Estimated by a model fitted to DFT

* diamond cubic Si (Fd-3m), Co on Si's site next to interstitial Co: ML-estimated HSE06 association energy (> 0 is attractive) for neutral defects 1.32 eV
* monoclinic gallium oxide, Mo dopant on a Ga site complexed with a C interstitial defect: estimated HSE06 association energy (> 0 is attractive) for (Mo_Ga-C_i)^{4+} from Mo_Ga^{2+} + C_i^{2+} -1.47 eV